Estimated by a model fitted to DFT

According to ML-r2SCAN+rVV10, CrB(010) (Cmcm) deposited on Ti₃Al(0001) (P6₃/mmc) has an ideal work of separation (W_sep) of 5.1 J/m^2.
At the ML-r2SCAN+rVV10 level, ThSe(100) (Fm3̄m) deposited on Mo₃B₂(110) (P4/mbm) shows an ideal work of separation (W_sep) of 3.03 J/m^2.
At the ML-r2SCAN+rVV10 level, Ta₂Si(112) (I4/mcm) deposited on ZnTe(111)B (F4̄3m) (remark: this method failed a lab check: work of separation) shows an ideal work of separation (W_sep) of 1.68 J/m^2.
At the ML-r2SCAN+rVV10 level, Sc(0001) deposited on B-ended TiB₂(0001) (remark: this method has passed no lab check, and failed one on pairs that react) shows a separation work of 6.08 J/m^2.
At the ML-r2SCAN+rVV10 level, Ti₃B₄(001) (Immm) deposited on CuInO₂(112̄0) (R3̄m) (remark: this method failed a lab check: work of separation) shows an ideal work of separation (W_sep) of 2.73 J/m^2.
According to ML-r2SCAN+rVV10, InP(110) (F4̄3m) deposited on NaHF₂(011̄2) (R3̄m) has an ideal work of separation (W_sep) of 0.35 J/m^2.
At the ML-r2SCAN+rVV10 level, Pm-3m LaPb3(100) on I41md NbAs(103) shows an ideal work of separation (W_sep) of 1.65 J/m^2.
At the ML-r2SCAN+rVV10 level, TaC(100) (Fm3̄m) deposited on ZnSe₂(100) (Pa3̄) (remark: this method failed a lab check: work of separation) shows an ideal work of separation (W_sep) of 0.98 J/m^2.
According to ML-r2SCAN+rVV10, Ta₂AlC(0001) (P6₃/mmc) deposited on BaNbO₃(100) (Pm3̄m) has an ideal work of separation (W_sep) of 2.71 J/m^2.
According to ML-r2SCAN+rVV10, Pd(110) (Fm3̄m) deposited on TaS₃(102̄) (P2₁/m) has an ideal work of separation (W_sep) of 1.65 J/m^2.
According to ML-r2SCAN+rVV10, RuO₂(100) (P4₂/mnm) deposited on Nb₃Au(100) (Pm3̄n) has an ideal work of separation (W_sep) of 5.23 J/m^2.
According to ML-r2SCAN+rVV10, SrMg(100) (Pm3̄m) deposited on InP(100) (F4̄3m) (remark: this method failed a lab check: work of separation) has an ideal work of separation (W_sep) of 2.75 J/m^2.
According to ML-r2SCAN+rVV10, PbZrO₃(001) (Pbam) deposited on RbGeI₃(100) (Pm3̄m) has an ideal work of separation (W_sep) of 0.6 J/m^2.
At the ML-r2SCAN+rVV10 level, Fm-3m Al(111) on Pbca HfO2(010) (remark: this method failed a lab check: work of separation) shows an ideal work of separation (W_sep) of 1.44 J/m^2.
According to ML-r2SCAN+rVV10, P63/mmc Zr(10-11) on P-3m1 Sc2C(01-11) has an ideal work of separation (W_sep) of 2.7 J/m^2.
According to ML-r2SCAN+rVV10, Ir(001) deposited on anatase-structured TiO₂(001) (remark: this method failed a lab check: a work of adhesion's change between two substrates) has a separation work of 1.77 J/m^2.
At the ML-r2SCAN+rVV10 level, Cu₃Au(111) deposited on MoSi-ended Mo₃Si(001) (remark: this method has passed no lab check, and failed one on pairs that react) shows a separation work of 3.47 J/m^2.
According to ML-r2SCAN+rVV10, Fm-3m YP(100) on Fd-3m LaRh2(100) has an ideal work of separation (W_sep) of 2.31 J/m^2.
At the ML-r2SCAN+rVV10 level, Im-3m Mo(110) on C2/m GaTe(20-1) (remark: this method failed a lab check: work of separation) shows an ideal work of separation (W_sep) of 1.3 J/m^2.
According to ML-r2SCAN+rVV10, TiN(100) (Fm3̄m) deposited on YPt₃(110) (Pm3̄m) has an ideal work of separation (W_sep) of 2.76 J/m^2.
According to ML-r2SCAN+rVV10, I4/mmm BaO2(001) on F-43m ZnTe(100) has an ideal work of separation (W_sep) of 0.45 J/m^2.
At the ML-r2SCAN+rVV10 level, Ta(110) deposited on OsO₂(110) (remark: this method has passed no lab check, and failed one on pairs that react) shows a separation work of 4.57 J/m^2.
According to ML-r2SCAN+rVV10, P4/mmm MnPt(101) on Pnma SrCaGe(001) (remark: this method failed a lab check: work of separation) has an ideal work of separation (W_sep) of 1.84 J/m^2.
At the ML-r2SCAN+rVV10 level, Sb(0001) deposited on B-ended AlB₂(0001) (remark: this method has passed no lab check, and failed one on pairs that react) shows a separation work of 0.51 J/m^2.